# A fitted model's guesses for possibly hypothetical materials

1. La₂ScPt₇P₃ [I4̄m2, no. 119]: ML-DFT-HSE06 predicted bandgap 0.0 eV